These calculated values have been blurred a little, so none is exact

Q: What does approximate HSE06 give for substitutional Ti on the Al sublattice beside substitutional La on the Al sublattice in alpha-Al2O3 (R-3c)?
A: The ε(0/-1) measured down from the conduction band edge is 1.96 eV.

Task: estimate the approximate HSE06 result for the first-neighbour pair formed by Y at a site normally held by Hf and Ga substituting for Hf in HfZrO4 (Pc) (an ordered alloy) (remark: the host may rearrange around Ga_Hf–Y_Hf(0)).
Answer: depth of the 0/-1 level below the CBM 4.38 eV